Calculated results with some random noise added

ZrSiO4 (space group I41/amd), Y on Zr's site next to Y on Zr's site
functional: approximate hybrid DFT (HSE06)
E$_{b}$ for Fermi level in the middle of the gap (positive means attraction): -0.46 eV

h-BN (space group P63/mmc), C on B's site next to C on N's site
functional: approximate hybrid DFT (HSE06)
E$_{b}$ for $\mathrm{C_{B}}^{0}$ + $\mathrm{C_{N}}^{1-}$ → ($\mathrm{C_{B}}$-$\mathrm{C_{N}}$)$^{1-}$ (positive means attraction): 1.25 eV

4H-carborundum, $\mathrm{Sc_{Si}}$-$\mathrm{Ti_{Si}}$ complex
functional: approximate hybrid DFT (HSE06)
E$_{b}$ for $\mathrm{Sc_{Si}}^{0}$ + $\mathrm{Ti_{Si}}^{0}$ → ($\mathrm{Sc_{Si}}$-$\mathrm{Ti_{Si}}$)$^{0}$ (positive means attraction): -0.03 eV

o-hafnium(IV) oxide (space group Pca2$_{1}$), $\mathrm{C_{O}}$-$\mathrm{C_{O}}$ complex
functional: approximate hybrid DFT (HSE06)
remark: a level of C_O–C_O may be missing
E(0/1−) - E$_{VBM}$: 3.7 eV

alpha-aluminum(III) oxide (space group R-3c), $\mathrm{Si_{Al}}$-$\mathrm{V_{O}}$ complex
functional: approximate hybrid DFT (HSE06)
remark: Si_Al–v_O(-3) can rearrange into a lower defect; Si_Al–v_O can rearrange into a lower defect
E$_{CBM}$ - E(2−/3−): 0.45 eV

monoclinic zirconium(IV) oxide (space group P2$_{1}$/c), diffusion of Zr-site Y via Zr vacancies, 5- charge state
functional: approximate hybrid DFT (HSE06)
remark: The guest and the vacancy have formal charges of one sign, so they may repel, and be kept together only by the definition
E$_{m}$ along [0 0 1]: 2.52 eV

β-gallium sesquioxide, $\mathrm{Al_{Ga}}$-$\mathrm{Fe_{Ga}}$ complex
functional: approximate hybrid DFT (HSE06)
E(1+/0) - E$_{VBM}$: 0.08 eV

alpha-quartz silicon(IV) oxide, $\mathrm{B_{Si}}$-$\mathrm{C_{O}}$ complex
functional: approximate hybrid DFT (HSE06)
remark: B_Si–C_O(+3) may not be converged; the host may rearrange around B_Si–C_O(+3)
E$_{b}$ for Fermi level at the valence band maximum (positive means attraction): 5.86 eV